Surrogate-model predictions

{"formula": "hexagonal LiPd(10-10) on a tetragonal MnF2(110) substrate", "xc": "ML-r²SCAN+rVV10", "remark": "this method failed a lab check: work of separation", "ideal work of separation (W_sep) [J m-2]": 1.33}
{"formula": "cubic TaIr3(100) on a tetragonal MoSi2(001) substrate", "xc": "ML-r²SCAN+rVV10", "ideal work of separation (W_sep) [J m-2]": 5.26}